Estimated by a model fitted to DFT

formula	case	method	remark	transition level above valence band (+2/0) [eV]
baddeleyite-type HfO2	Cu_i-O_i associate	ML-predicted HSE06	shallow levels aren't counted	1.87